These calculated values have been blurred a little, so none is exact.

Question: For interstitial Li diffusion in CaF2 (#225, fluorite-type, charge state +1), what is the migration energy (Em) for three-dimensional transport in approximate r2SCAN? Answer: 1.7 eV.
Going by approximate HSE06, the migration energy (Em) parallel to [0 0 1] for interstitial Br diffusion in HfSiO4 (#141, zircon-type, charge state -1) (remark: In r2SCAN a form with the displaced host atom further from the guest, or the host further rearranged, lies up to 1.1 eV below the lowest compact form) should be 0.03 eV.
The short answer is that the approximate HSE06 migration energy (Em) parallel to [0 0 1] for Ga migration by the interstitial mechanism in Si3N4 (P63/m, β-phase, charge +1) is about 0.60 eV.
If approximate HSE06 is used for Ni migration by the interstitial mechanism in WS2 (P63/mmc, bulk 2H, charge 0), the resulting migration energy in the (0 0 1) plane is 1.15 eV.
For Ti-vacancy-assisted migration of Ti-site Nb in TiC (#225, rock-salt) (remark: The search reached its limit of time before it had tried every likely hop, so a lower path is likelier than usual; The C atoms round a vacancy of Ti can bond to each other in many ways, of which a search meets only some), the migration energy (Em) for three-dimensional transport expected from approximate r2SCAN is 7.6 eV.
In the approximate r2SCAN description of interstitial Ta diffusion in HfSiO4 (#141, zircon-type, charge state +5), the migration energy (Em) parallel to [0 0 1] is 1.53 eV.
Modelling interstitial Si diffusion in GeO2 (#136, rutile, charge state +2) (remark: At the lowest form or the saddle a carrier is only weakly bound, and spreads over much of the supercell) with approximate HSE06, one finds that the migration energy (Em) parallel to [0 0 1] is about 1.8 eV.
Approximate HSE06 | Ga migration by the vacancy mechanism in ZnO (P63mc, wurtzite, on Zn's site, paired with a vacancy of Zn, charge -1) | migration energy in the (0 0 1) plane | 1.94 eV
For interstitial Co diffusion in Ge (#227, diamond-cubic, charge state +1, unpaired electrons: 2) (remark: The search reached its limit of time before it had tried every likely hop, so a lower path is likelier than usual), the migration energy (Em) for three-dimensional transport expected from approximate HSE06 is 0.4 eV.
Here the migration energy (Em) for three-dimensional transport for interstitial Cl diffusion in In2O3 (#206, bixbyite, charge state -1) is given by approximate HSE06 as 2.1 eV.
Evaluating the migration energy in the (0 0 1) plane for interstitial P diffusion in YOF (#166, rhombohedral, charge state +5) (remark: r2SCAN's barrier changed by -0.77 eV from the smaller supercell to the larger, so it may not be converged in the cell's size; In r2SCAN another form that isn't compact lies up to 0.1 eV below the one that the barrier counts from; In r2SCAN the search met a form with two or more host atoms on other elements' sites, 4.0 eV under the path's top; The r2SCAN search in 96 sites also met a path whose top is at only about 1.8 eV; The lowest form's or the saddle's largest moves, in the smaller cell and then in HSE06, add up to over 0.8 Å, so HSE06's value is less sure) with approximate HSE06 gives 2.7 eV.
According to approximate r2SCAN, the migration energy (Em) for three-dimensional transport for Al migration by the interstitial mechanism in GaAs (F-43m, zinc-blende, charge +1) equals about 1.6 eV.
Modelling interstitial P diffusion in SiGe (#216, ordered zinc-blende, charge state -1) with approximate r2SCAN, one finds that the migration energy (Em) for three-dimensional transport is about 0.51 eV.
Q: What is the approximate HSE06 migration energy (Em) for three-dimensional transport for Si-vacancy-assisted migration of Si-site N in Si (#227, diamond-cubic, charge state -1, unpaired electrons: 2)? A: 3.49 eV.
Entry for Ni migration by the interstitial mechanism in Ga2O3 (C2/m, β-phase, charge +1, unpaired electrons: 1): approximate HSE06 migration energy (Em) parallel to [0 1 0] = about 0.16 eV.
Estimated migration energy (Em) parallel to [1 1 -1] for Sc-vacancy-assisted migration of Sc-site Y in Sc2O3 (#206, bixbyite, charge state -3) (approximate HSE06): about 2.91 eV.
For vanadium migration by the vacancy mechanism in TaC (Fm-3m, rock-salt, on Ta's site, paired with a vacancy of Ta) (remark: The lowest form has the vacancy as far from the guest as the definition allows, so they may repel, and be kept together only by the definition), the migration energy (Em) for three-dimensional transport expected from approximate r2SCAN is 5.44 eV.
